Estimates, from a fitted model

# ML-estimated phonon thermal conductivity [W m⁻¹ K⁻¹]; ML-estimated hardness [GPa]; ML-estimated formation energy [eV/atom]; ML-estimated thermal conductivity [W m⁻¹ K⁻¹]
ytterbium magnesium arsenide (YbMg$_2$As$_2$) | 3.98 5.2 -1.1 3.57
praseodymium mercury selenide (Pr$_2$HgSe$_4$) | 0.96 2.09 -1.6 0.84
RuGe$_{0.32}$Sb$_2$Te$_{0.68}$ | 1.70 4.47 -0.28 2.23
Ga0.65In0.35As | 12.9 5.2 -0.36 8.9
GdNi$_{0.54}$Pt$_{0.18}$Bi$_{1.91}$ intermetallic | 1.29 2.09 -0.65 8.2
AgGeO$_2$ (No. 2) | 3.64 4.37 -1.2 3.07
rubidium gallium selenide (RbGa$_2$Se$_2$) | 1.53 1.19 -1.0 1.44
strontium manganese indium arsenide (Sr$_{0.95}$Mn$_{0.05}$In$_2$As$_2$) | 2.76 3.07 -0.67 2.94
TaSbPt | 5.3 6.9 -0.49 4.92
In3SiSe2 | 2.81 2.39 -0.44 2.27
Pd$_{2.528}$Pt$_{0.2}$Au$_{0.4}$Sn$_{0.872}$ intermetallic | 1.41 3.21 -0.45 29.0
Si$_3$PO$_5$ | 12.3 11.2 -2.6 8.7
sodium indium antimonide (NaInSb$_4$) | 0.97 1.45 -0.19 1.10
calcium indium phosphide (Ca$_5$In$_2$P$_6$) | 2.33 4.02 -1.0 2.12
tantalum nickel phosphide (Ta$_{7.5}$Ni$_{1.5}$P$_4$) | 9.7 12.4 -0.76 10.4
YbZn2Bi2 | 2.15 1.70 -0.41 1.92
Co$_{0.1}$Au$_{0.9}$ intermetallic | 1.39 1.89 0.06 66
HfMgAg2Se4 | 0.52 1.56 -0.9 0.52
GeBi$_3$ClO$_7$ | 0.96 3.45 -1.4 0.99
GeSbTe$_3$ | 0.75 1.11 -0.13 0.69
Ta4SiSe4 | 3.12 4.86 -0.75 1.37
Al$_2$Ca$_6$Sr$_3$Na$_6$As$_{10}$ | 1.22 3.82 -1.0 1.31
NZnSb | 6.3 4.31 0.01 13.2
Na$_5$GeP$_3$ | 1.14 2.99 -0.51 1.81
yttrium palladium boride (YPd$_2$B$_2$) | 7.8 8.7 -0.65 20.5
Zn2MnBi2 | 2.02 1.61 -0.06 4.90
ZnGeSb2 | 7.3 4.04 -0.08 7.4
YbSr$_2$Bi$_2$ intermetallic | 1.47 1.69 -1.0 1.22
IrGe$_2$Te | 4.86 4.97 -0.37 4.62
BaCo2Sb2 | 3.22 3.77 -0.47 10.8
tantalum cobalt nickel antimonide (Ta$_{0.81}$Co$_{0.98}$Ni$_{0.02}$Sb) | 2.79 7.6 -0.30 3.50
P-3m1 Li3YbBi2 | 2.06 1.98 -0.74 2.10